Values estimated by a neural network for materials that may not exist (not first-principles results)

| Formula | Space group | Functional | Result |
|---|---|---|---|
| Hf2RuNiSb2 | I-42d | ML-r2SCAN meta-GGA | high-frequency relative permittivity 17.2 |
| NiCO2 | P63/m | ML-r²SCAN and HSE06 | high-frequency relative permittivity 3.25 |
| Rb2SeO3 | C2/m | ML-r2SCAN meta-GGA | electronic dielectric permittivity εel (r2SCAN meta-GGA) 2.54 |
| GdYV2O8 | I-4m2 | ML-HSE06 hybrid DFT | high-frequency relative permittivity 3.78 |
| C15H8ClFO2 | P-1 | ML-r2SCAN meta-GGA | electronic dielectric permittivity εel (r2SCAN meta-GGA) 3.21 |
| Sc4Ge3O12 | C2/m | ML-HSE06 hybrid DFT | high-frequency relative permittivity 3.75 |
| LuWB4 | Pbam | ML-r2SCAN meta-GGA | electronic dielectric permittivity εel (r2SCAN meta-GGA) 30.1 |
| Ba7ZrMn5PdO21 | P-1 | ML-r²SCAN+U and HSE06 | high-frequency relative permittivity 4.88 |
| NaLi2VF6 | R3 | ML-r²SCAN+U and HSE06 | high-frequency relative permittivity 2.08 |
| Rb2GdYS4 | R-3m | ML-HSE06 hybrid DFT | high-frequency relative permittivity 4.37 |
| Li2PbGeSe4 | I-42m | ML-r2SCAN meta-GGA | electronic dielectric permittivity εel (r2SCAN meta-GGA) 8.0 |
| Al2ZnIn4Hg2S12 | P-3m1 | ML-r2SCAN meta-GGA | electronic dielectric permittivity εel (r2SCAN meta-GGA) 6.39 |
| Sm2BaTiO6 | P21/c | ML-r²SCAN+U | high-frequency relative permittivity 4.57 |
| KCuO | Pmma | ML-r2SCAN meta-GGA | electronic dielectric permittivity εel (r2SCAN meta-GGA) 3.65 |
| La13B3O24 | C2 | ML-r²SCAN and HSE06 | high-frequency relative permittivity 3.71 |
| V2GeMo2WSeO15 | P-42m | ML-r2SCAN meta-GGA | electronic dielectric permittivity εel (r2SCAN meta-GGA) 5.47 |
| Li7TaO6 | P-1 | ML-r²SCANh | high-frequency relative permittivity 3.10 |
| Pr3Nb6GaO21 | P-3 | ML-r2SCAN meta-GGA | electronic dielectric permittivity εel (r2SCAN meta-GGA) 5.07 |
| AgGaSn2Se6 | Cc | ML-HSEsol | high-frequency relative permittivity 6.51 |
| MgCd3S4 | P-43m | ML-HSE06 hybrid DFT | high-frequency relative permittivity 4.77 |
| TlAgZrS3 | Cmcm | ML-r2SCAN meta-GGA | high-frequency relative permittivity 9.3 |
| SiW15N2O52 | R-3 | ML-r2SCAN meta-GGA | high-frequency relative permittivity 5.52 |
| Li2Ca2(CO3)3 | Amm2 | ML-HSE06 hybrid DFT | high-frequency relative permittivity 2.53 |
| C10H15NO | P21 | ML-HSE06 hybrid DFT | high-frequency relative permittivity 2.54 |
| CsBeVS3 | Cmcm | ML-r2SCAN meta-GGA | electronic dielectric permittivity εel (r2SCAN meta-GGA) 5.90 |
| Ba3Bi4O9 | R32 | ML-r2SCAN meta-GGA | high-frequency relative permittivity 5.06 |
| boron(III) chloride | P63/m | ML-r2SCAN meta-GGA | electronic dielectric permittivity εel (r2SCAN meta-GGA) 2.50 |
| YK2O4 | C2/c | ML-r²SCAN and HSE06 | high-frequency relative permittivity 2.65 |
| Cs2TlBiF6 | Fm-3m | ML-HSE06 hybrid DFT | high-frequency relative permittivity 2.69 |
| BaInZr4N7 | P63mc | ML-r2SCAN meta-GGA | electronic dielectric permittivity εel (r2SCAN meta-GGA) 8.2 |
| Ag2CoGaF7 | Imma | ML-HSE06 hybrid DFT | high-frequency relative permittivity 2.49 |
| Ca6Si3Te4Se2S6 | P-1 | ML-HSE06 hybrid DFT | high-frequency relative permittivity 5.59 |